| compound | space group | system | functional | remark | result |
|---|---|---|---|---|---|
| Ba2OF2 | I41/amd, no. 141 | - | ML-r²SCAN | - | rigidity modulus 17.9 GPa |
| junction between InxGa1−xAs (x = 0.75) and In0.4375Ga0.5625As0.75Sb0.25, pseudomorphic on AlP0.3125Sb0.6875(001) | - | - | ML-HSE06 with spin–orbit coupling | this method failed a lab check | CBO (In0.4375Ga0.5625As0.75Sb0.25 − In0.75Ga0.25As) 0.21 eV |
| BaLa5Ga3 | P-1 | (100) surface | ML-r²SCAN | - | surface energy 0.71 J/m^2 |
| VMg2O6 | Pmn21, no. 31 | - | ML-r²SCAN+U+rVV10 | - | formation energy per atom -2.15 eV atom⁻¹ |
| Sb2Ca3 | P21/c, no. 14 | v_Sb⁰ center, Sb-rich limit | ML-r²SCAN+rVV10 | - | defect formation energy 3.78 eV |
| Bi2GeS4 | R-3m, no. 166 | (0001) facet, from the bulk band edges | ML-r²SCAN+rVV10 | - | valence band maximum below the vacuum level 6.09 eV |
| Al2Ag2Te3Se | C2, no. 5 | Ru_Al center | ML-r²SCAN+rVV10 with HSE06 band edges | further charges may be stable | trap level E_t − E_v (0/−1) 1.17 eV |
| LiC4 | Pmma, no. 51 | - | ML-r²SCAN+rVV10 | - | estimated VBM–CBM gap 0.00 eV |
| junction between GaAs and In0.1875Al0.375Ga0.4375P, pseudomorphic on Al0.8125Ga0.1875P(110) | - | - | ML-HSE06 with spin–orbit coupling | this method failed a lab check | VBO (GaAs − In0.1875Al0.375Ga0.4375P) 0.88 eV |
| NbIr/CdSe(10-10) Schottky junction | - | - | ML-r²SCAN with HSE06 band edges | this method failed a lab check | n-type Schottky barrier height -0.16 eV |
| Sr impurity in Pd at T = 750 K | - | - | ML-r²SCAN | - | ΔG_seg at grain boundaries -1.02 eV |
| As2Te3 | C2/m, no. 12 | Ge_As center, under the most favorable growth conditions for the defect | ML-r²SCAN+rVV10 with HSE06 band edges | further charges may be stable | midgap formation energy 0.42 eV |
| monolayer MoSi2N4/NbS2 interface | - | - | ML-r²SCAN+rVV10 | - | ideal work of separation (unrelaxed) 0.32 J/m^2 |
| Bi(0001)/quartz-type SiO2(0001) stack | - | - | ML-r²SCAN+rVV10 with HSE06 band edges | - | n-type Schottky barrier height 2.09 eV |
| Cs2UTe4 | I4/mmm | Te migration by the vacancy mechanism, charge: -2, path: the easiest | ML-HSE06 on a learned potential's paths | - | migration energy barrier 0.59 eV |
| amorphous As55Zr35Ti10 oxide | - | - | ML-r²SCAN | a learned potential made the glass | estimated band gap (tail states included) 3.37 eV |